Neural-network predictions for materials that may not exist

Compound	Theory	Remark	Hole barrier from the first layer into the second [eV]
Ge1−xSnx (x = 0.09375)/magnesium sulfide heterostructure on a (001) Si0.5Ge0.5 substrate	ML-HSE06+SOC	this method failed a lab check	2.5
In0.3125Al0.6875As0.5Sb0.5/InP1−xSbx (x = 0.5) heterostructure on a (110) GaP0.1875Sb0.8125 substrate	ML-HSE06+SOC	this method failed a lab check	-0.3
In0.3125Ga0.6875As/In0.125Al0.3125Ga0.5625As0.6875P0.3125 on Ge(110)	ML-HSE06+SOC	this method failed a lab check	0.5
CdTe/In0.625Al0.125Ga0.25As0.5P0.5 on GaAs0.5P0.5(110)	ML-HSE06+SOC	this method failed a lab check	0.7
In0.125Al0.875As0.375Sb0.625/In0.75Ga0.25As0.0625P0.9375 heterostructure on a (001) InP substrate	ML-HSE06+SOC	this method failed a lab check	0.6
indium arsenide/In0.9375Al0.0625As0.8125Sb0.1875 heterostructure on a (001) InAs substrate	ML-HSE06+SOC	this method failed a lab check	-0.2
InxGa1−xSb (x = 0.125)/Hg0.6875Cd0.1875Mg0.125S0.875Se0.125 heterostructure on a (110) InP substrate	ML-HSE06+SOC	this method failed a lab check	1.6
In0.9375Ga0.0625As0.625P0.375/GaAs1−xSbx (x = 0.9375) heterostructure on a (001) GaAs substrate	ML-HSE06+SOC	this method failed a lab check	-0.9